| crystal | symmetry | theory | real part of the complex refractive index at 589 nm |
|---|---|---|---|
| CH10ScFN2O6P2 | No. 63 | ML-r2SCAN+rVV10 shifted to the HSE06 gap | 1.57 |